{"compound": "monoclinic Ag3Ni4SbO8", "space_group": "C2/m", "method": "ML-r2SCAN+U", "electron band mass [mₑ]": 0.5}
{"compound": "monoclinic BaGeTe3", "space_group": "P21/c", "method": "ML-r2SCAN+rVV10", "electron band mass [mₑ]": 0.7}
{"compound": "orthorhombic CsAgUTe3", "space_group": "Cmcm", "method": "ML-r2SCAN+rVV10", "electron band mass [mₑ]": 4}
{"compound": "monoclinic Li4TeO5", "space_group": "C2/c", "method": "ML-DFT (r2SCAN)", "electron band mass [mₑ]": 0.7}
{"compound": "triclinic C26H29NO6", "space_group": "P1", "method": "ML-r2SCAN+rVV10", "electron band mass [mₑ]": 11}
{"compound": "triclinic CrW7(P2O7)8", "space_group": "P-1", "method": "ML-DFT (r2SCAN)", "electron band mass [mₑ]": 10}
{"compound": "hexagonal La3MnInS7", "space_group": "P63", "method": "ML-r2SCAN+rVV10, without spin-orbit coupling, over all directions", "electron band mass [mₑ]": 5}
{"compound": "trigonal RbYMgCl6", "space_group": "P-31c", "method": "ML-r2SCAN+rVV10", "electron band mass [mₑ]": 5}